formula; space group; functional; bulk modulus K [GPa]
Ca2SbI; R-3m; ML-r2SCAN meta-GGA; 27.7
Ir5Pt6Cu4; P-3m1; ML-r2SCAN meta-GGA; 274
Hf33FeC32; P-6m2; ML-r2SCAN meta-GGA; 234
SrCuO2; R3; ML-r2SCAN+U; 97
Ag2FeO2; P-3m1; ML-r2SCAN meta-GGA; 137
Y12Ni6Ga; Im-3; ML-r2SCAN meta-GGA; 59
Tl7Pb3O2; Cmmm; ML-r2SCAN+rVV10; 39.5
chondrodite (Mg5Si2O8F2); -; ML-r2SCAN+rVV10; 128
Ca2PtSnO6; P21/c; ML-r2SCAN meta-GGA; 177
Sr3Gd2Tc5; P2/m; ML-r2SCAN meta-GGA; 45.5
YGa3FeO; Pmmn; ML-r2SCAN meta-GGA; 98
BiSnSbO6; P-31c; ML-r2SCAN meta-GGA; 146